Estimates, from a fitted model

Columns: ML-estimated volume per atom V₀ [Å³]; ML-estimated Young's modulus [GPa]; ML-estimated bulk modulus [GPa]; ML-estimated θ_D [kelvins]; ML-estimated thermal conductivity λ [W/(m K)]
Sr5MnN9O4: 14.79 76 66 333 2.01
Li3Cr3Sc10O21: 11.01 199 162 636 3.70
NiSr2HC3: 15.93 80 59 340 2.61
BaMnSeF: 22.2 70 53 256 3.13
Ca3GeH2: 20.5 66 40.6 394 1.97
ZrMnSi: 15.76 233 143 478 6.9
EuGe2P2O2: 18.56 76 54 299 3.17
AgNiF6: 12.29 46.0 29.7 275 2.33
InH3Br2O8: 12.94 35.1 24.5 255 1.29
Pb0.7Si0.3Te: 31.9 41.7 30.7 156 0.76
C6Ag6MgN4O4: 16.03 29.1 26.9 191 0.91
Cu2P: 13.04 118 118 328 36.6
LiHoGe: 19.82 120 66 341 2.88
H6PdC6N2Br2O: 13.09 15.0 11.1 205 2.10
CuF4C2S2Si2Cl (Pbca): 18.76 23.4 17.1 231 1.64
BaYb2MnNb2O11: 12.61 181 140 427 2.03
Rb2TlI5: 45.2 12.6 9.6 94.3 0.345
Ba5Al3Hg2P3O19: 14.66 106 88 350 1.52
F3SnTl: 19.84 22.7 17.5 146 0.76
NaSb4O4S3: 20.1 42.0 30.4 224 1.37
RbIn2Te3I (F-43m): 39.6 20.9 14.5 124 0.473
HFe(SO4)2: 11.71 70 38.8 417 3.93
Ba4LiTa3S12: 24.0 66 56 243 0.64
TlCr5O8: 10.97 200 169 491 3.71
Na2PtI4: 36.6 15.6 12.2 118 0.70
Sr3CoMn2O9: 11.72 157 131 436 2.01
K5Mo21Se23: 22.9 45.7 34.4 194 1.74
SrPdGa2: 21.3 78 61 250 22.6